Within ML-r²SCAN+rVV10, triclinic Ga2In2Mo3S6Se8Ti (No. 1) (at T = 300 K) is found to have a lattice thermal conductivity without isotope scattering of 7.3 W/(m K).
rhombohedral BiS6Sc3 (No. 148) (at T = 300 K) was studied in ML-r²SCAN+rVV10, where its lattice thermal conductivity without isotope scattering equals 2.85 W/(m K).
BaTeO4 (C2/c) (temperature: 300) was studied in ML-r²SCAN, where its mean κ_lat at 300 K with no phonon–isotope scattering (r2SCAN phonon BTE) equals 2.70 W/(m K).
Within ML-r²SCAN, monoclinic ordered Mg0.5Zn0.5TiO3 (No. 15) (at T = 300 K) is found to have a lattice thermal conductivity without isotope scattering of 5.0 W/(m K).